Rough figures, taken from calculations and perturbed at random

- alpha-aluminium oxide, hafnium–calcium defect pair (HfAl–CaAl): approximate HSE06 hybrid DFT pairing energy ((Ca_{Al}–Hf_{Al})^2- from Ca_{Al}^- + Hf_{Al}^-, positive means attraction) 0.37 eV